Output of a DFT surrogate for known or invented materials (not calculations):

* lanthanum copper hafnium nitride LaCuHf₂N₄ in #63, Al replacing Hf: ML-HSE06 (remark: further charges may be stable) (0/1-) level relative to the valence band maximum 0.0 eV